Surrogate-model predictions

According to ML-predicted HSE06, substitutional O on the C site adjacent to Ge occupying one Si site in 3C-SiC (F-43m) has a stabilization energy of the pair in Ge_Si(0) + O_C(0) → Ge_Si–O_C(0) of 0.31 eV.